Properties predicted by machine learning (not calculations).

| formula | method | remark | result |
|---|---|---|---|
| a-GeAs (atomic ratio Ge:As = 67:33) | ML-r²SCAN+D3 | a learned potential made the glass | estimated Eg (without band tails) 1.29 eV |
| amorphous Ge19As21Se32Te28 | ML-HSE06 | a learned potential made the glass | estimated Eg (without band tails) 1.71 eV |
| amorphous Sb25Si26Te49 | ML-r²SCAN+D3 | a learned potential made the glass | estimated Eg (without band tails) 1.14 eV |
| a-GeSiS (atomic ratio Ge:Si:S = 14:8:78) | ML-HSE06 | a learned potential made the glass | estimated Eg (without band tails) 3.26 eV |
| a-Te–Y–O (24.6 at.% Te, 10.5 at.% Y and 64.9 at.% O) | ML-r2SCAN | a learned potential made the glass | estimated E_gap (incl. tail states) 2.67 eV |
| a-AsSbSe (atomic ratio As:Sb:Se = 45:10:45) | ML-HSE06 | a learned potential made the glass | estimated Eg (without band tails) 1.94 eV |
| a-Si–Al–O (27.6 at.% Si, 6.9 at.% Al and 65.5 at.% O) | ML-HSE06 | a learned potential made the glass | estimated E_gap (incl. tail states) 6.10 eV |
| amorphous As21Te46Se33 | ML-r²SCAN+D3 | a learned potential made the glass | estimated Eg (without band tails) 1.12 eV |